Machine-learning estimates, not calculations

ML-predicted r2SCAN+rVV10 gives a WC(10-11) [P-6m2]/HoMg(100) [Pm-3m] junction a work of separation of 3.4 J/m2.